A fitted model's guesses for materials that may not exist (not calculations).

When BaTiO3(110) [P4mm] with a Ge3N4(10-10) [P31c] overlayer is calculated with ML-r2SCAN+rVV10 (remark: this method failed a lab check), the work per unit area to separate the interface into two free surfaces is 1.75 J/m2.
When Sr2NI(10-14) [R-3m] with a Cu2GeSe3(010) [Cc] overlayer is calculated with ML-r2SCAN+rVV10 (remark: this method failed a lab check), the work per unit area to separate the interface into two free surfaces is 0.83 J/m2.